Please note that all values here are machine-learned estimates of the indicated method's results, not actual calculations or measurements. Some random noise has been added.

If surrogate HSE06 is used for an interstitial N atom and Ca on a host lattice site in adjacent positions in the Si (Fd-3m) lattice, the resulting complex binding energy (sum of the two neutral formation energies minus that of the neutral pair) is 2.10 eV.
The value we adopt for the surrogate r2SCAN segregation energy (minimum dopant energy over interface sites minus its energy within the semiconductor) of a single P atom replacing Si placed at the VSi2-on-Si(110) interface (remark: an idealized interface) is -1.3 eV.
The neutral-pair binding energy (positive when the pair is more stable than its separate neutral parts) obtained with surrogate HSE06 for one Ti atom in an interstitial position and the Zr-on-B substitution on neighbouring sites in BN (F-43m) is 1.0 eV.
Turning to a single Zn interstitial in the first coordination shell of the Ti_i defect in Ge (Fd-3m), the surrogate HSE06 pair binding energy (neutral charge states, negative if unbound) amounts to 0.95 eV.
The surrogate HSE06 functional places the binding energy (energy released when two neutral defects form a neutral pair) for Sb on the S sublattice in the first coordination shell of interstitial Na in ZnS (F-43m) at 3.0 eV.
Applied to the F vacancy and the Si_F substitutional defect in adjacent positions in the CaF2 (Fm-3m) lattice, surrogate HSE06 gives the neutral-state binding energy as 2.1 eV.
Within the surrogate r2SCAN approximation, the dopant segregation energy (positive if the dopant prefers the semiconductor interior to every interface site) for the amorphous Y0.6B0.4O1.5/Si(001) interface with an extra Ru atom between lattice sites (remark: an idealized interface; a learned potential made the glass) takes the value 0.0 eV.
When germanium with a substitutional B atom sitting right next to interstitial Zn is treated with surrogate HSE06, the pair stabilization energy (energy saved by combining two neutral defects into a neutral complex) is 0.9 eV.
In this work, the interfacial dopant segregation energy for the Be-on-Ge substitution at the Ge(111) face beneath a layer of TaN (rock salt) (remark: an idealized interface) at the surrogate r2SCAN level is -0.97 eV.
